Values estimated by a neural network for real and hypothetical materials (not calculations):

We ran ML-r²SCAN on tetragonal Mg2MnCoGe2 [P4/nmm] and found that its E_form is -0.24 eV per atom.

We ran ML-r²SCAN+rVV10 on rhombohedral RbNaGa2F8 [R-3] and found that its effective mass of electrons is 0.59 mₑ.

When silicon ditelluride (0001) on a bismuth triiodide (0001) substrate is calculated with ML-r²SCAN+rVV10 (remark: this method failed a lab check), the work of separation is 0.20 J/m^2.

We ran ML-r²SCAN+rVV10 on hexagonal SrCa2Pb3S5F3 [P63/mmc] and found that its predicted energy band gap is 0.00 eV.

We ran ML-DD-RSH-CAM on Li at the Ca position (Li_Ca) in rhombohedral BaCa(CO3)2 [R-3c] (remark: further charges may be stable) and found that its (0/-) level relative to the valence band maximum is 2.31 eV.

When hexagonal Ta6Tl4SnGeBi2 [P-62m] is calculated with ML-r²SCAN, the predicted energy band gap is 0.00 eV.

We ran ML-HSEsol on triclinic Rb4Ag2VPS8 [P1] and found that its E_form is -0.93 eV per atom.

When AlSb/AlAs0.1875Sb0.8125 on InAs(001) is calculated with ML-HSE06 with spin–orbit coupling (remark: this method failed a lab check), the conduction band discontinuity ΔE_c (positive if higher in AlAs0.1875Sb0.8125) is -0.07 eV.